Machine-learning estimates, not calculations

ML-predicted DFT-HSE06 run on cubic diamond (carbon), complex of chromium on a lattice site and sulfur on a lattice site finished: binding energy (positive if they attract) (between neutral defects) = 2 eV
ML-predicted DFT-HSE06 run on rutile germanium oxide, complex of germanium-site silver and germanium-site scandium (remark: shallow levels aren't counted) finished: transition level below conduction band (0/-1) = 2.83 eV
ML-DFT-HSE06 run on 2H-tungsten(IV) sulfide, complex of tungsten-site tin and a carbon interstitial defect finished: binding energy (positive if they attract) (Fermi level at the valence band's top) = 1.56 eV
ML-DFT-HSE06 run on monoclinic hafnium dioxide, complex of hafnium-site calcium and a nitrogen interstitial defect finished: binding energy (positive if they attract) (Fermi level at the host's own trapped hole's level) = 1.04 eV